Estimates, from a fitted model

ML-estimated thermal conductivity [W/(m K)]:
Cs3Zn2Br7: 0.462
Tl2SnBi2Se6: 0.440
BeIn1.982Cr0.018O4: 10.0
MnSnP2: 9.5
Mg2Si0.77Sn0.23: 4.18
Ho1.94Ni0.06O3: 6.5
CaBiN: 14.2
Ag3VS3.83Se0.17: 0.63
Cs2CdO2: 1.03
Ba4ZrAs4: 0.93
CaIBr: 1.40
Y2BaS4: 1.89
ZnGaP2: 13.7
Gd2.99Ca0.01Fe5O12: 4.65
SbPd6Bi: 15.9
AgEuS2: 1.23